Estimates, from a fitted model

# ML-estimated relative permittivity; ML-estimated Debye temperature [K]
SmSnTaO6 | 21.7 441
ZnHfTa$_{2}$O$_{8}$ | 23.7 411
Cu3SbTe0.4S3.6 | 14.2 270
ErAlO3 | 15.6 598
Y(GaO$_{2}$)$_{3}$ | 11.8 526
Sc$_{2}$CoO$_{4}$ | 13.2 596
GdBiO$_{3}$ | 26.7 283
TaYSeO$_{6}$ | 16.3 355
ErGaWO$_{6}$ | 18.6 433
Ba1.92Pb0.08YbNbCe0.018O6.04 | 37.0 394
HfCoO$_{3}$ | 17.8 447
Ba$_{3}$CaTa$_{2}$V$_{4}$O$_{19}$ | 15.3 333
SrTi$_{0.97}$Cd$_{0.03}$O$_{3}$ | 300 504
Ca$_{3}$I$_{2}$Br$_{4}$ | 6.5 155
YbTeTaI$_{6}$ | 9.8 103
NaAsZnO$_{4}$ | 6.7 331
NaSrAsO4 | 9.7 392
selenium disulfide | 7.0 164
Ga3Na9O29V8 | 8.2 391
Ce$_{2}$Sr$_{6}$Hf$_{4}$O$_{17}$ | 23.5 422
Be$_{3}$Te$_{2}$S | 7.9 392
Li2BaV4O12 | 9.9 361
Sm2Sb2I2O7 | 12.5 266
ErSi$_{3}$Ag$_{3}$H$_{2}$O$_{10}$ [Pnma] | 8.6 336
Fe$_{2.01}$Sr$_{0.0009}$Mn$_{0.0291}$Mo$_{2.98}$O$_{8}$ | 15.1 437
Sr$_{5}$Ta$_{0.45}$Nb$_{3.55}$O$_{15}$ | 44.3 427
Sr$_{3}$CeZr$_{3}$Nb$_{7}$O$_{28}$ | 37.2 439
Pr$_{4}$HgO$_{7}$ | 21.3 312
SrSbO$_{2}$N | 13.8 311
NaFeRuO4 [P4322] | 13.7 423
YGdO$_{3}$ | 20.0 438
BaIn$_{2}$B$_{2}$O$_{7}$ | 10.9 359